Properties predicted by machine learning for known or invented materials (not first-principles results)

- C2HfSc [R-3m, rhombohedral]: ML-r²SCAN θ_Debye 552 K
- O8Re3Zn2 [C2/m, monoclinic]: ML-r²SCAN valence band DOS mass 5.7 mₑ
- cubic Li2Se (110)/hexagonal MoS2 (0001) junction: ML-r2SCAN+rVV10 with HSE06 band edges conduction-band offset (film minus the substrate) 2.27 eV
- Ba2Cu(SeO3)2Cl2 [Pnnm]: ML-r2SCAN+U single-crystal elastic constant C12 29 GPa
- AlHfKN4Si [P-6m2, hexagonal]: ML-r²SCAN valence band DOS mass 2.40 mₑ
- GeRaSiSr [C2/m, monoclinic]: ML-r²SCAN R at λ = 550 nm 40.0 %
- PtSnO4(CO2) [P2/m], (210) surface: ML-r²SCAN predicted Eg(surface) 0.34 eV
- Ba12BrO22Pr3W3 [P21/m, monoclinic]: ML-HSE06 (remark: 4f levels left out) predicted lowest direct bandgap 1.22 eV